Q: What does ML-r²SCAN+rVV10 give for amorphous 50.6HfO2·28.9MgO·13.3Al2O3·7.2In2O3 (remark: a learned potential made the glass)?
A: The density is 6.75 g/cm³.

Task: estimate the ML-r²SCAN+rVV10 result for amorphous 61.9ZnO·29.4PbO·7.1WO3·1.5Ga2O3 (remark: a learned potential made the glass).
Answer: density 6.93 g/cm³

Task: estimate the ML-r²SCAN result for Zr60Ni40 glass (remark: a learned potential made the glass).
Answer: density 7.28 g/cm³

Task: estimate the ML-r²SCAN+rVV10 result for amorphous Zn56Zr44 oxide (remark: a learned potential made the glass).
Answer: density 5.54 g/cm³

Q: What does ML-r²SCAN give for amorphous Co50Fe22Zr13Nb15 (remark: a learned potential made the glass)?
A: The density is 8.24 g/cm³.

Task: estimate the ML-r²SCAN+rVV10 result for amorphous Si0.54Sr0.34Mg0.12O1.082N0.305 (remark: a learned potential made the glass).
Answer: density 3.45 g/cm³

Q: What does ML-r²SCAN+rVV10 give for amorphous Y49Al22Hf20Mg9 oxide (remark: a learned potential made the glass)?
A: The density is 5.65 g/cm³.

Task: estimate the ML-r²SCAN+rVV10 result for amorphous 66ZrO2·28MgO·6HfO2 (remark: a learned potential made the glass).
Answer: density 5.28 g/cm³

Task: estimate the ML-r²SCAN+rVV10 result for amorphous Hf77Al13La10 oxide (remark: a learned potential made the glass).
Answer: density 8.51 g/cm³

Q: What does ML-r²SCAN+rVV10 give for amorphous Ge51Se30S19 (remark: a learned potential made the glass)?
A: The density is 4.38 g/cm³.

Task: estimate the ML-r²SCAN+rVV10 result for amorphous 46Al2O3·32.1SiO2·21.9CaO (remark: a learned potential made the glass).
Answer: density 2.87 g/cm³

Q: What does ML-r²SCAN+rVV10 give for amorphous In61Si29Sn10 oxide (remark: a learned potential made the glass)?
A: The density is 5.56 g/cm³.

Task: estimate the ML-r²SCAN result for Ta37Co33B30 glass (remark: a learned potential made the glass).
Answer: density 12.68 g/cm³

Task: estimate the ML-r²SCAN+rVV10 result for amorphous Se73Al27 oxynitride with 18% N (remark: a learned potential made the glass).
Answer: density 3.97 g/cm³

Q: What does ML-r²SCAN+rVV10 give for amorphous 75GeO2·20.8SiO2·4.2Ga2O3 (remark: a learned potential made the glass)?
A: The density is 3.40 g/cm³.

Q: What does ML-r²SCAN+rVV10 give for amorphous As8Te64Se28 (remark: a learned potential made the glass)?
A: The density is 5.36 g/cm³.

Task: estimate the ML-r²SCAN+rVV10 result for amorphous As8Te56Se36 (remark: a learned potential made the glass).
Answer: density 5.24 g/cm³

Q: What does ML-r²SCAN+rVV10 give for amorphous 62.7ZnO·20.5In2O3·16.9SiO2 (remark: a learned potential made the glass)?
A: The density is 5.62 g/cm³.

Task: estimate the ML-r²SCAN+rVV10 result for amorphous B0.56Al0.44O0.83N0.447 (remark: a learned potential made the glass).
Answer: density 2.53 g/cm³

Q: What does ML-r²SCAN+rVV10 give for amorphous Ga0.8Si0.2O0.565N0.69 (remark: a learned potential made the glass)?
A: The density is 4.79 g/cm³.

Task: estimate the ML-r²SCAN+rVV10 result for amorphous Nb60Fe40 oxide (remark: a learned potential made the glass).
Answer: density 4.57 g/cm³

Task: estimate the ML-r²SCAN result for Mo43Hf21B36 glass (remark: a learned potential made the glass).
Answer: density 10.19 g/cm³

Task: estimate the ML-r²SCAN+rVV10 result for amorphous In16Sb18P25S41 (remark: a learned potential made the glass).
Answer: density 4.12 g/cm³

Q: What does ML-r²SCAN+rVV10 give for amorphous 42.1MgO·40.9ZnO·17Ga2O3 (remark: a learned potential made the glass)?
A: The density is 4.54 g/cm³.